At the ML-r2SCAN+rVV10 level, F-43m InSb(110) on R-3m RbErO2(10-14) (remark: this method failed a lab check) shows a work of separation W_sep of 0.4 J/m².
At the ML-DFT (r2SCAN) level, a dilute solid solution of gold in Pd shows a ΔH_sol (elemental solute reference) of -0.1 eV.
According to ML-r2SCAN+rVV10, the LuSBr bilayer (remark: this method failed a lab check) has an ideal work of separation of 0.22 J/m².
According to ML-r2SCAN+rVV10, the (10-1) face of Ba2SbN3 [#12] has an ionization energy of 2.9 eV.
According to an ML model of the study of adsorption in HSE06+D4 (starting from r2SCAN's structures), the (31-2) face of Tc9Al8Ge10 [#8] has a chlorine adsorption energy E_ads at the HSE06-D4 level of -1.7 eV.
According to ML-r2SCAN+rVV10 with HSE06 band edges, F-43m TbNiSb(110) on R-3 SbI3(10-11) (remark: 4f levels left out) has a valence band offset (TbNiSb relative to SbI3) of 1.6 eV.
At the ML model of a dielectric-dependent hybrid+SOC level, KNbO3/AgNbO3 on K0.5Na0.5NbO3(001) (remark: this method failed a lab check) shows a valence band offset (KNbO3 relative to AgNbO3) of -0.8 eV.
According to ML-DFT (r2SCAN), Yb2Pb [P63/mmc] has a ΔH_f of -0.6 eV/atom.
At the ML-DFT (r2SCAN) level, (P,V)O_x-inserted amorphous SiO2/HfO2 (inserted cations: 75% P, 25% V) (remark: a learned potential made the glass; this method failed a lab check; the HfO2 is largely crystalline) shows a threshold voltage shift of -0.46 V.
According to an ML model of a learned potential, amorphous Sb66Ta23Mg11 oxynitride with 30% N has a ρ of 5.8 g cm⁻³.
At the ML-DFT (r2SCAN) level, YMnRh2 [#123] shows a bulk modulus K of 137 GPa.
At the ML-r2SCAN+rVV10 level, K2BaMgSb2 [Pmc21] (temperature: 300) shows a r2SCAN-BTE orientationally averaged lattice thermal conductivity at 300 K in the isotopically pure limit of 1.1 W/m-K.
At the ML-r2SCAN+rVV10 with HSE06 band edges level, Pd(111)/lithium niobate-structured LiTaO3(11−20) shows a Schottky barrier height for electrons of 2.0 eV.
According to ML-DFT (r2SCAN), Tm2AuMo [#194] has a ΔH_f of -0.3 eV/atom.
According to ML-r2SCAN+U, SrBiHfAlO6 [#8] has an effective mass of electrons of 0.6 m_e.
According to ML-r2SCAN+rVV10, Si-B-Li-O glass (cation ratio Si:B:Li = 46:35:19) (remark: a learned potential made the glass) has a Young's modulus E of 51 GPa.